Ba(PF6)Br (R3m) | ML-DFT (r2SCAN) | r²SCAN energy gap without spin-orbit interaction 5.62 eV
Au2Hg2S5 (P-3m1) | ML-DFT (r2SCAN) | r²SCAN energy gap without spin-orbit interaction 0.65 eV
CsBPO4F (Cc) | ML-DFT (r2SCAN) | r²SCAN energy gap without spin-orbit interaction 6.93 eV
MgRbI3 (P63/mmc) | ML-DFT (r2SCAN) | r²SCAN energy gap without spin-orbit interaction 3.73 eV
C6H6I2KNO3S (P21/c) | ML-DFT (r2SCAN) | r²SCAN energy gap without spin-orbit interaction 2.73 eV
In2Rb3K4IF8 (P212121) | ML-DFT (r2SCAN) | r²SCAN energy gap without spin-orbit interaction 3.40 eV
C12H10CdN2O8 (P2/c) | ML-DFT (r2SCAN) | r²SCAN energy gap without spin-orbit interaction 2.77 eV
TlRbFr2F6 (Fm-3m) | ML-DFT (r2SCAN) | r²SCAN energy gap without spin-orbit interaction 4.50 eV
RbNiCO3F (P-1) | ML-DFT (r2SCAN) | r²SCAN energy gap without spin-orbit interaction 2.96 eV
RbBa2BiSb3RhO13 (Pnma) | ML-DFT (r2SCAN) | r²SCAN energy gap without spin-orbit interaction 1.25 eV
Zr(HVO3)2 (P-3m1) | ML-DFT (r2SCAN) | r²SCAN energy gap without spin-orbit interaction 2.37 eV
Sb3BSe6 (Cmc21) | ML-DFT (r2SCAN) | r²SCAN energy gap without spin-orbit interaction 1.10 eV
Ge27H24FeS2 (P1) | ML-DFT (r2SCAN) | r²SCAN energy gap without spin-orbit interaction 1.04 eV
ordered RhTe0.5Se0.5La (Cm) | ML-DFT (r2SCAN) | r²SCAN energy gap without spin-orbit interaction 0.46 eV
NbUKS6 (P312) | ML-DFT (r2SCAN) | r²SCAN energy gap without spin-orbit interaction 0.98 eV
RbKYSb3 (C2/m) | ML-DFT (r2SCAN) | r²SCAN energy gap without spin-orbit interaction 0.51 eV
BaCl3O6F3 (P4/nmm) | ML-DFT (r2SCAN) | r²SCAN energy gap without spin-orbit interaction 3.00 eV
ordered In4Te1.5S1.5P2 (P212121) | ML-DFT (r2SCAN) | r²SCAN energy gap without spin-orbit interaction 0.85 eV
ordered Li2MgSi0.25Ge0.75Se4 (P42mc) | ML-DFT (r2SCAN) | r²SCAN energy gap without spin-orbit interaction 2.18 eV
Fe4N2S3 (C2/c) | ML-DFT (r2SCAN) | r²SCAN energy gap without spin-orbit interaction 0.38 eV
Nb2MoO8 (Cmm2) | ML-DFT (r2SCAN) | r²SCAN energy gap without spin-orbit interaction 1.84 eV
Hf2CuO5 (P212121) | ML-DFT (r2SCAN) | r²SCAN energy gap without spin-orbit interaction 1.40 eV
ScBiB2O6 (Cc) | ML-DFT (r2SCAN) | r²SCAN energy gap without spin-orbit interaction 4.28 eV
KGa4Te4IBr4 (P21) | ML-DFT (r2SCAN) | r²SCAN energy gap without spin-orbit interaction 2.31 eV
RbCsGeSe3O12 (C2/c) | ML-DFT (r2SCAN) | r²SCAN energy gap without spin-orbit interaction 3.66 eV
ScLa2Cs3Se6 (C2/m) | ML-DFT (r2SCAN) | r²SCAN energy gap without spin-orbit interaction 2.24 eV
Sn3O4 (Pbam) | ML-DFT (r2SCAN) | r²SCAN energy gap without spin-orbit interaction 1.44 eV
Nb2Ru3Ge2 (R3m) | ML-DFT (r2SCAN) | r²SCAN energy gap without spin-orbit interaction 0.25 eV
Cd2Ag2Te2Se (C2/m) | ML-DFT (r2SCAN) | r²SCAN energy gap without spin-orbit interaction 0.57 eV
C3H14F5As (P-1) | ML-DFT (r2SCAN) | r²SCAN energy gap without spin-orbit interaction 6.39 eV
Sr3PF3 (Pnma) | ML-DFT (r2SCAN) | r²SCAN energy gap without spin-orbit interaction 2.20 eV
C7H12AgBrN2O7S (P-1) | ML-DFT (r2SCAN) | r²SCAN energy gap without spin-orbit interaction 2.58 eV